Machine-learning estimates, not calculations

- Pnma IrGe(001) on Pmc21 AlGaN2(100) [wurtzite (11-20)]: surrogate r2SCAN+rVV10 (remark: this method failed a lab check: work of separation) ideal work of separation 2.33 J m⁻²
- rhombohedral CaCN₂ (01-12)/cubic ZnS (100) stack: surrogate r2SCAN+rVV10 ideal work of separation 0.75 J m⁻²
- Fm-3m Pt(100) on I41/amd YSi2(001): surrogate r2SCAN+rVV10 ideal work of separation 5.9 J m⁻²
- tetragonal Ti₄O₅ (100)/cubic NbC (100) stack: surrogate r2SCAN+rVV10 ideal work of separation 1.96 J m⁻²
- orthorhombic Pd₂B (101)/hexagonal WC (10-10) stack: surrogate r2SCAN+rVV10 ideal work of separation 3.14 J m⁻²
- cubic Cu (100)/hexagonal GaN (10-10) stack: surrogate r2SCAN+rVV10 (remark: this method failed a lab check: work of separation) ideal work of separation 2.08 J m⁻²
- cubic PtSn₂ (111)/rhombohedral Ba₂PCl (01-12) stack: surrogate r2SCAN+rVV10 (remark: this method failed a lab check: work of separation) ideal work of separation 0.81 J m⁻²
- hexagonal Zr (10-10)/rhombohedral ScAlCO (01-12) stack: surrogate r2SCAN+rVV10 (remark: this method failed a lab check: work of separation) ideal work of separation 2.35 J m⁻²
- cubic ErMg (110)/orthorhombic ZrO₂ (100) stack: surrogate r2SCAN+rVV10 (remark: this method failed a lab check: work of separation) ideal work of separation 2.13 J m⁻²
- cubic RbF (100)/tetragonal ZnAl₂Se₄ (100) stack: surrogate r2SCAN+rVV10 ideal work of separation 0.17 J m⁻²
- tetragonal Mo₂N (001)/cubic GaSb (110) stack: surrogate r2SCAN+rVV10 (remark: this method failed a lab check: work of separation) ideal work of separation 1.51 J m⁻²
- R-3m CuCrO2(1-102) on I-42d CuBSe2(110): surrogate r2SCAN+rVV10 ideal work of separation 0.61 J m⁻²
- cubic CuS₂ (100)/cubic ScSb (100) stack: surrogate r2SCAN+rVV10 ideal work of separation 1.1 J m⁻²
- trigonal Ti₂O (10-10)/cubic Pd (100) stack: surrogate r2SCAN+rVV10 ideal work of separation 5.43 J m⁻²
- Cd (0001)/CrB-type TaB (111): surrogate r2SCAN+rVV10 (remark: this method has passed no lab check, and failed one on pairs that react) ideal work of separation 2.08 J m⁻²
- I4/mmm NbPd3(001) on P63/m AcCl3(10-10): surrogate r2SCAN+rVV10 (remark: this method failed a lab check: work of separation) ideal work of separation 0.71 J m⁻²
- hexagonal NbAu₂ (11-20)/cubic K₂SiF₆ (110) stack: surrogate r2SCAN+rVV10 (remark: this method failed a lab check: work of separation) ideal work of separation 0.87 J m⁻²
- Fd-3m PrPt2(111) on Pmmn RuB2(001): surrogate r2SCAN+rVV10 ideal work of separation 4.01 J m⁻²
- hexagonal Re (0001)/cubic Co (110) stack: surrogate r2SCAN+rVV10 ideal work of separation 4.8 J m⁻²
- cubic TbAs (100)/tetragonal AuBr (001) stack: surrogate r2SCAN+rVV10 (remark: this method failed a lab check: work of separation) ideal work of separation 0.54 J m⁻²
- cubic Ti₃InN (100)/cubic TmTl (100) stack: surrogate r2SCAN+rVV10 ideal work of separation 2.68 J m⁻²
- Ga (010)/rutile-type SnO₂ (100): surrogate r2SCAN+rVV10 (remark: this method failed a lab check: a work of adhesion's change between two substrates) ideal work of separation 1.69 J m⁻²
- cubic V₃Sn (100)/hexagonal YCu₅ (10-10) stack: surrogate r2SCAN+rVV10 ideal work of separation 2.99 J m⁻²
- orthorhombic HfSi₂ (010)/orthorhombic PtSi (100) stack: surrogate r2SCAN+rVV10 ideal work of separation 3.68 J m⁻²
- orthorhombic ZrSi (111)/tetragonal TaAs (103) stack: surrogate r2SCAN+rVV10 ideal work of separation 1.99 J m⁻²
- cubic NdPt₂ (100)/orthorhombic ZrGe₂ (001) stack: surrogate r2SCAN+rVV10 ideal work of separation 2.72 J m⁻²
- Pm-3m ScRh3(110) on I4/mcm Cr5B3(101): surrogate r2SCAN+rVV10 ideal work of separation 5.5 J m⁻²
- cubic DyH₂ (110)/cubic YIr₂ (110) stack: surrogate r2SCAN+rVV10 ideal work of separation 3.03 J m⁻²
- cubic YPt₃ (100)/cubic Ca (100) stack: surrogate r2SCAN+rVV10 ideal work of separation 3.55 J m⁻²
- cubic TbZn (100)/tetragonal TiAl₃ (112) stack: surrogate r2SCAN+rVV10 ideal work of separation 2.68 J m⁻²
- hexagonal Re (10-10)/cubic Rh (100) stack: surrogate r2SCAN+rVV10 ideal work of separation 5.75 J m⁻²
- hexagonal PdTe (0001)/hexagonal ZrTe (10-11) stack: surrogate r2SCAN+rVV10 ideal work of separation 2.5 J m⁻²